rhombohedral Ba$_{2}$YCu$_{2}$Si$_{2}$ in R$\bar{3}$m, rhombohedral by ML-r2SCAN+rVV10 => estimated band gap E$_{g}$ 0.00 eV
La8Si2SnBi7 in I-42d by ML-r2SCAN+rVV10 => estimated band gap E$_{g}$ 0.00 eV
monoclinic ordered Hf$_{1.5}$Zr$_{1.5}$P in Pm, monoclinic by ML-r2SCAN meta-GGA => estimated band gap E$_{g}$ 0.00 eV
hexagonal Ni$_{3}$ZnSi$_{2}$ in P6/mmm, hexagonal by ML-r2SCAN meta-GGA => estimated band gap E$_{g}$ 0.00 eV
monoclinic BaNa$_{6}$Si$_{2}$Sn$_{2}$Pd$_{9}$ in Cm, monoclinic by ML-r2SCAN meta-GGA => estimated band gap E$_{g}$ 0.00 eV
Ba35ZnO36 in P3m1 by ML-r2SCAN meta-GGA => estimated band gap E$_{g}$ 2.62 eV
Cs2Zn3S4 in Pnma by ML-r2SCAN+rVV10 => estimated band gap E$_{g}$ 3.15 eV
tetragonal Y$_{2}$Pd$_{4}$ZnAl$_{3}$ in P$\bar{4}$m2, tetragonal by ML-r2SCAN meta-GGA => estimated band gap E$_{g}$ 0.00 eV